Neural-network predictions for materials that may not exist (not simulated directly):

When diffusion of interstitial Sr in Sr2Re6S11 (R-3c) (ion charge: 1, path: the easiest) is calculated with ML-r²SCAN on a learned potential's paths, the migration barrier is 1.0 eV. When O diffusion via vacancies in CoFe2Sc2O7 (P63mc) (ion charge: -2, path: the easiest) is calculated with ML-r²SCAN+U on a learned potential's paths, the migration barrier is 0.8 eV.